Compound & Symmetry & System & Method & Remark & Result \\
\hline
Mg$_2$RhPt & #225 & - & ML-DFT (r2SCAN) & - & plasma frequency 6.41 eV \\
Al2Au4Ce & Cmmm & - & ML-hybrid DFT (HSE06) & - & estimated energy gap 0.00 eV \\
InFe & R-3m & (0001) surface & ML-BEEF-vdW, on RPBE's structures & - & BEEF-vdW oxygen adsorption energy E$_{ads}$ 0.15 eV \\
In0.875Al0.125As/CdS on ZnTe(110) & - & - & ML-HSE06 + SOC & this method failed a lab check & VBM of In$_{0.875}$Al$_{0.125}$As relative to CdS 1.21 eV \\
AgInP$_2$Se$_6$ & #36 & at a temperature of 300 K & ML-r2SCAN+rVV10 & - & lattice thermal conductivity without isotope scattering 0.61 W m-1 K-1 \\
La$_2$Te$_5$As$_2$P$_3$Ir$_3$ & #166 & - & ML-DFT (r2SCAN) & - & ε$_{inf}$ 19.8 \\
Sc5Ge4 & Cmce & Ge migration by the vacancy mechanism, path: the easiest & ML-r2SCAN on a learned potential's paths & - & diffusion energy barrier 1.12 eV \\
BaGe–InP(100) interface & - & - & ML-r2SCAN with HSE06 band edges & this method failed a lab check & electron Schottky barrier 0.11 eV \\